These calculated values have been blurred a little, so none is exact

Q: What does approximate HSE06 give for the nearest-neighbour pair of Cd on the Ga sublattice and an empty Ga lattice site in wurtzite GaN (remark: Cd_Ga–v_Ga(+2) can rearrange into a lower defect; the host may rearrange around Cd_Ga–v_Ga(+2); Cd_Ga–v_Ga can rearrange into a lower defect)?
A: The stabilization energy of the pair in Cd_Ga(+1) + v_Ga(+1) → Cd_Ga–v_Ga(+2) is 2.3 eV.

Task: estimate the approximate HSE06 result for the nearest-neighbour pair of Si on the Al sublattice and Mg on the Al sublattice in theta-Al2O3.
Answer: binding energy for E_F pinned at mid-gap 1.17 eV